tetragonal BaCu2O2 in I41/amd, magnesium incorporated on the copper sublattice, in the growth regime where the defect forms most readily by ML-r²SCAN with HSE06 band edges (remark: further charges may be stable) => E_form (EF at midgap) 2.39 eV
trigonal SiO2 in P3221, hydrogen interstitial, in the growth regime where the defect forms most readily by ML-r²SCAN with HSE06 band edges (remark: further charges may be stable) => E_form (EF at midgap) 1.90 eV
orthorhombic WO3 in Pbcn, carbon interstitial, in the growth regime where the defect forms most readily by ML-r²SCAN with HSE06 band edges (remark: further charges may be stable) => E_form (EF at midgap) -1.95 eV
orthorhombic Hf3O3N2 in Cmcm, zinc incorporated on the nitrogen sublattice by an ML model of the study of a defect (r²SCAN, against HSE06's band edges) (remark: further charges may be stable) => E_f(defect) at EF = (EV + EC)/2 for the most favorable chemical potentials 3.48 eV
cubic Ga7AlSb8 in F-43m, interstitial antimony, in the growth regime where the defect forms most readily by ML-r²SCAN with HSE06 band edges (remark: further charges may be stable) => E_form (EF at midgap) 3.43 eV
ZrO2 in Fm-3m, interstitial Zr, in the growth that favours it most by ML-r²SCAN with HSE06 band edges (remark: further charges may be stable) => E_form (EF at midgap) 0.94 eV
Na2Ni2NpS4 in C2/m, Np on Ni's site, in the growth that favours it most by ML-r²SCAN+rVV10 with HSE06 band edges (remark: further charges may be stable) => E_form (EF at midgap) 2.06 eV
orthorhombic CsAsSe2 in Pbca, nitrogen incorporated on the selenium sublattice, in the growth regime where the defect forms most readily by ML-r²SCAN+rVV10 with HSE06 band edges (remark: further charges may be stable) => E_form (EF at midgap) 2.67 eV
monoclinic SrAs2O6 in P21/c, thallium incorporated on the oxygen sublattice, in the growth regime where the defect forms most readily by ML-r²SCAN with HSE06 band edges (remark: further charges may be stable) => E_form (EF at midgap) 3.38 eV
orthorhombic ScSbS3 in Pnma, sulfur antisite on the scandium site, in the growth regime where the defect forms most readily by ML-r²SCAN+rVV10 with HSE06 band edges (remark: further charges may be stable) => E_form (EF at midgap) 1.50 eV
triclinic Bi3SbO7 in P-1, chlorine interstitial, in the growth regime where the defect forms most readily by ML-r²SCAN with HSE06 band edges (remark: further charges may be stable) => E_form (EF at midgap) 2.49 eV
orthorhombic Cd2ZnTe2Se in Cmc21, lithium incorporated on the cadmium sublattice, in the growth regime where the defect forms most readily by ML-r²SCAN+rVV10 with HSE06 band edges (remark: further charges may be stable) => E_form (EF at midgap) 0.12 eV
triclinic Sr3Cu3Te2SeF3 in P-1, vacant strontium site, in the growth regime where the defect forms most readily by ML-r²SCAN with HSE06 band edges (remark: further charges may be stable) => E_form (EF at midgap) -0.32 eV
monoclinic AsTeO4Br in P21/m, vacant tellurium site, in the growth regime where the defect forms most readily by ML-r²SCAN with HSE06 band edges (remark: further charges may be stable) => E_form (EF at midgap) 3.27 eV
tetragonal Sr4BaO5 in I4/m, interstitial oxygen, in the growth regime where the defect forms most readily by ML-r²SCAN with HSE06 band edges (remark: further charges may be stable) => E_form (EF at midgap) 1.14 eV
monoclinic Cu2Al2Se3S in C2, vacant selenium site, in the growth regime where the defect forms most readily by ML-r²SCAN with HSE06 band edges (remark: further charges may be stable) => E_form (EF at midgap) 2.50 eV
cubic NiSm2O4 in Fd-3m, interstitial oxygen, in the growth regime where the defect forms most readily by ML-r²SCAN with HSE06 band edges (remark: further charges may be stable) => E_form (EF at midgap) 0.85 eV
tetragonal InAlP2 in I-42d, samarium incorporated on the aluminum sublattice, in the growth regime where the defect forms most readily by ML-r²SCAN with HSE06 band edges (remark: further charges may be stable) => E_form (EF at midgap) 2.17 eV
monoclinic Cu2HgGeSeS3 in Cm, lithium incorporated on the copper sublattice, in the growth regime where the defect forms most readily by ML-r²SCAN with HSE06 band edges (remark: further charges may be stable) => E_form (EF at midgap) 0.18 eV
orthorhombic CdZn3Se4 in Pmn21, vacant cadmium site, in the growth regime where the defect forms most readily by ML-r²SCAN+rVV10 with HSE06 band edges (remark: further charges may be stable) => E_form (EF at midgap) 1.13 eV
CaAl2S4 in Pnma, Ca on Al's site, in the growth that favours it most by ML-r²SCAN+rVV10 with HSE06 band edges (remark: further charges may be stable) => E_form (EF at midgap) 0.73 eV
cubic Cd7ZnTe8 in F-43m, praseodymium incorporated on the zinc sublattice by an ML model of the study of a defect (r²SCAN+rVV10, against HSE06's band edges) (remark: further charges may be stable) => E_f(defect) at EF = (EV + EC)/2 for the most favorable chemical potentials 1.15 eV
monoclinic Sr2GaSiP in P21/m, magnesium incorporated on the gallium sublattice, in the growth regime where the defect forms most readily by ML-r²SCAN+rVV10 with HSE06 band edges (remark: further charges may be stable) => E_form (EF at midgap) 0.97 eV
rooseveltite (BiAsO4), nitrogen incorporated on the oxygen sublattice, in the growth regime where the defect forms most readily by ML-r²SCAN with HSE06 band edges (remark: further charges may be stable) => E_form (EF at midgap) 2.89 eV